Output of a DFT surrogate for real and hypothetical materials:

With ML-r2SCAN, we obtain for a solid solution of sulfur in copper at a temperature of 700 K a free energy of solute segregation to grain boundaries of -0.96 eV.
With ML-r2SCAN, we obtain for a solid solution of strontium in silver at a temperature of 600 K a free energy of solute segregation to grain boundaries of -0.90 eV.
Calculations on a solid solution of beryllium in copper at a temperature of 900 K with ML-r2SCAN yield a free energy of solute segregation to grain boundaries of -0.39 eV.
With ML-r2SCAN, we obtain for a solid solution of tantalum in nickel at a temperature of 500 K a free energy of solute segregation to grain boundaries of -0.52 eV.